Estimates for ideal, clean interfaces

We ran ML-r2SCAN+rVV10 on YIr2(111) (Fd-3m) covered by TaN(100) (Fm-3m) and found that its work of separation (WoS) is 2.8 J/m2.
We ran ML-r2SCAN+rVV10 on PtGe(011) (Pnma) covered by Ag(111) (Fm-3m) and found that its work of separation (WoS) is 1.7 J/m2.
We ran ML-r2SCAN+rVV10 on the Re(0001)/ScPO4(100) interface (remark: this method failed a lab check: a work of adhesion's change between two substrates) and found that its interfacial cleavage energy is 0.8 J/m2.
We ran ML-r2SCAN+rVV10 on Fm-3m TbTe(100) on Fm-3m Ag(111) and found that its work of separation (WoS) is 1.2 J/m2.
When Zr2Ni(110) (I4/mcm) covered by TaN(10-10) (P-62m) is calculated with ML-r2SCAN+rVV10, the work of separation (WoS) is 5 J/m2.
We ran ML-r2SCAN+rVV10 on the Ag(001)/Nb-terminated NbB2(0001) interface (remark: this method has passed no lab check, and failed one on pairs that react) and found that its interfacial cleavage energy is 3.2 J/m2.
When Nd2O2Se(0001) (P-3m1) covered by La2O2Te(101) (I4/mmm) is calculated with ML-r2SCAN+rVV10, the work of separation (WoS) is 0.9 J/m2.
We ran ML-r2SCAN+rVV10 on Pb2OClF(010) (Cmme) covered by KN3(112) (I4/mcm) and found that its work of separation (WoS) is 0.3 J/m2.
We ran ML-r2SCAN+rVV10 on LiGa(110) (Fd-3m) covered by HfSi(001) (Pnma) and found that its work of separation (WoS) is 1.9 J/m2.
We ran ML-r2SCAN+rVV10 on Cmcm Nb2B3(010) on P42/mnm RuO2(101) and found that its work of separation (WoS) is 4.3 J/m2.
We ran ML-r2SCAN+rVV10 on Ge(110) (Fd-3m) covered by Pb(100) (Fm-3m) (remark: this method failed a lab check: work of separation) and found that its work of separation (WoS) is 1.2 J/m2.
We ran ML-r2SCAN+rVV10 on Im-3m Li(100) on Pm-3m YbPd(110) and found that its work of separation (WoS) is 1.3 J/m2.
We ran ML-r2SCAN+rVV10 on Pm-3m Ni3Si(100) on R-3m NaTmS2(10-14) (remark: this method failed a lab check: work of separation) and found that its work of separation (WoS) is 2 J/m2.
When Pnma Ni2Si(100) on I4/mmm Sr3Ti2O7(001) is calculated with ML-r2SCAN+rVV10 (remark: this method failed a lab check: work of separation), the work of separation (WoS) is 1.2 J/m2.
We ran ML-r2SCAN+rVV10 on NbTe2(20-1) (C2/m) covered by Y2C(0001) (R-3m) and found that its work of separation (WoS) is 2.6 J/m2.
We ran ML-r2SCAN+rVV10 on InP(110) (F-43m) covered by In4Se3(010) (Pnnm) and found that its work of separation (WoS) is 0.5 J/m2.
We ran ML-r2SCAN+rVV10 on GaTe(20-1) (C2/m) covered by NiSb(10-11) (P6_3/mmc) (remark: this method failed a lab check: work of separation) and found that its work of separation (WoS) is 0.7 J/m2.
When C2/m TaTe2(20-1) on Pm-3n Mo3Si(100) is calculated with ML-r2SCAN+rVV10, the work of separation (WoS) is 1.7 J/m2.
When the Hf(0001)/HfSi(210) interface is calculated with ML-r2SCAN+rVV10 (remark: this method has passed no lab check, and failed one on pairs that react), the interfacial cleavage energy is 3.9 J/m2.
We ran ML-r2SCAN+rVV10 on PrOI(001) (P4/nmm) covered by YB4(110) (P4/mbm) (remark: this method failed a lab check: work of separation) and found that its work of separation (WoS) is 0.5 J/m2.
When FeSn(10-10) (P6/mmm) covered by CrO2(110) (P4_2/mnm) is calculated with ML-r2SCAN+rVV10, the work of separation (WoS) is 1.3 J/m2.
We ran ML-r2SCAN+rVV10 on La4Ti3O12(0001) (R-3) covered by Sm(0001) (P6_3/mmc) (remark: this method failed a lab check: work of separation) and found that its work of separation (WoS) is 1.8 J/m2.
We ran ML-r2SCAN+rVV10 on Tb2O2Te(102) (I4/mmm) covered by MoO3(100) (Pnma) and found that its work of separation (WoS) is 1.1 J/m2.
When BiScO3(010) (Cc) covered by TiS3(10-1) (P2_1/m) is calculated with ML-r2SCAN+rVV10, the work of separation (WoS) is 0.6 J/m2.
When FeAl6(001) (Cmcm) covered by YZn(100) (Pm-3m) is calculated with ML-r2SCAN+rVV10, the work of separation (WoS) is 2.8 J/m2.
When K2PdCl4(111) (P4/mmm) covered by MgSiN2(100) (Pna2_1) is calculated with ML-r2SCAN+rVV10, the work of separation (WoS) is 0.6 J/m2.
When P63/mmc Cr2AlC(10-10) on Fm-3m LaS(100) is calculated with ML-r2SCAN+rVV10, the work of separation (WoS) is 1.1 J/m2.
We ran ML-r2SCAN+rVV10 on Im-3m Na(110) on Fd-3m LiGa(111) and found that its work of separation (WoS) is 0.6 J/m2.
When BaS3(001) (P-42_1m) covered by FeAl6(111) (Cmcm) is calculated with ML-r2SCAN+rVV10 (remark: this method failed a lab check: work of separation), the work of separation (WoS) is 1.8 J/m2.
When the Sb(0001)/α-cristobalite-structured SiO2(001) interface is calculated with ML-r2SCAN+rVV10 (remark: this method failed a lab check: a work of adhesion's change between two substrates), the interfacial cleavage energy is 0.8 J/m2.
When BeAl2O4(100) (Pnma) covered by RuB2(001) (Pmmn) is calculated with ML-r2SCAN+rVV10 (remark: this method failed a lab check: work of separation), the work of separation (WoS) is 3.1 J/m2.
When Bi2GeTe4(0001) (R-3m) covered by ZrB12(111) (Fm-3m) is calculated with ML-r2SCAN+rVV10 (remark: this method failed a lab check: work of separation), the work of separation (WoS) is 1.1 J/m2.